These calculated values have been blurred a little, so none is exact.

Note on Si on B's site next to interstitial H in cubic BAs (F-43m): pairing energy (> 0 is attractive) for neutral defects with approximate HSE06 is about 2.32 eV.
The approximate HSE06 prediction for the E(solute at interface) − E(solute in bulk In$_{0.5}$Al$_{0.5}$P) of substitutional N on the P site at the In$_{0.5}$Al$_{0.5}$P/In$_{0.5}$Ga$_{0.5}$P(001) interface (1.55 x 10^14 cm^-2) is about 0.0 eV.
Density functional theory with approximate r2SCAN puts the diffusion barrier in the (0 0 1) plane (upper limit) for migration of the $\mathrm{Hf_{Ga}}$–$\mathrm{V_{Ga}}$ pair in Ga$_{2}$O$_{3}$ (#12, β-phase, q = -2) (remark: r2SCAN's barrier changed by -0.35 eV from the smaller supercell to the larger, so it may not be converged in the cell's size) at 3.07 eV.
Based on approximate HSE06, the pairing energy (> 0 is attractive) for neutral defects for the magnesium–sulfur complex ($\mathrm{Mg_{C}}$–$\mathrm{S_{C}}$) in diamond (C) is estimated at about 7.58 eV.
What does approximate r2SCAN with hybrid band edges give for the ΔE$_{c}$ (Be$_{2}$In$_{2}$O$_{5}$ relative to GaN) of amorphous Be2In2O5 on GaN (remark: a learned potential made the glass; this method failed a lab check: barrier for electrons)? -0.55 eV.
What does approximate r2SCAN with HSE06 band edges give for the barrier height Φ$_{Bn}$ of HfAl3 on ZnO(0001) (remark: this method failed its lab check)? -0.95 eV.
